Surrogate-model predictions

cubic K(100)/hexagonal Zr<sub>2</sub>InN(0001) junction; surrogate r2SCAN+rVV10; work of separation per unit area 1.06 J m-2
tetragonal TaMoN(001)/orthorhombic ScGe(111) junction; surrogate r2SCAN+rVV10; work of separation per unit area 1.37 J m-2
I4/mmm Ca4As2O(001) on P42/nmc ZrO2(001); surrogate r2SCAN+rVV10; work of separation per unit area 0.95 J m-2
tetragonal TaP(101)/hexagonal Hf<sub>5</sub>Si<sub>3</sub>(10-11) junction; surrogate r2SCAN+rVV10; work of separation per unit area 3.23 J m-2